* Cl in an hcp Co matrix (T = 700 K): ML-r2SCAN meta-GGA free energy of segregation to grain boundaries -1.10 eV
* germanium in palladium at 500 K: ML-r2SCAN meta-GGA free energy of segregation to grain boundaries -0.61 eV
* beryllium in tantalum at 900 K: ML-r2SCAN meta-GGA free energy of segregation to grain boundaries -1.78 eV
* carbon in platinum at 400 K: ML-r2SCAN meta-GGA free energy of segregation to grain boundaries -0.40 eV
* Pd in Ti at 700 K: ML-r2SCAN meta-GGA free energy of segregation to grain boundaries -0.32 eV
* zirconium in aluminum at 850 K: ML-r2SCAN meta-GGA free energy of segregation to grain boundaries -0.42 eV
* silicon in nickel at 600 K: ML-r2SCAN meta-GGA free energy of segregation to grain boundaries -0.40 eV
* Co in Mo at 450 K: ML-r2SCAN meta-GGA free energy of segregation to grain boundaries -1.08 eV
* rhenium in tungsten at 700 K: ML-r2SCAN meta-GGA free energy of segregation to grain boundaries -0.55 eV
* antimony in titanium at 400 K: ML-r2SCAN meta-GGA free energy of segregation to grain boundaries -0.33 eV
* Au in Ir at 400 K: ML-r2SCAN meta-GGA free energy of segregation to grain boundaries -0.74 eV
* Hf in an hcp Co matrix (T = 400 K): ML-r2SCAN meta-GGA free energy of segregation to grain boundaries -0.69 eV
* tin in silver at 800 K: ML-r2SCAN meta-GGA free energy of segregation to grain boundaries -0.13 eV
* barium in aluminum at 400 K: ML-r2SCAN meta-GGA free energy of segregation to grain boundaries -2.27 eV
* lithium in platinum at 900 K: ML-r2SCAN meta-GGA free energy of segregation to grain boundaries 0.04 eV
* Pt in Ir at 500 K: ML-r2SCAN meta-GGA free energy of segregation to grain boundaries -0.33 eV